# Neural-network predictions (not calculations)

At the ML-r2SCAN with HSE06 band edges level, As on Al's site in InAl3As4 (P-43m) (in the growth that favours it most) (remark: further charges may be stable) shows a formation energy ΔE$_{f}$ with the Fermi level at the center of the bandgap of 1.51 eV.
At the ML-r2SCAN+rVV10 with HSE06 band edges level, a Cs antisite on the Cd site in FrCs$_{3}$Cd$_{4}$I$_{12}$ (P6$_{3}$/mmc) (remark: further charges may be stable) shows a (0/−) level relative to the valence band maximum of 0.87 eV.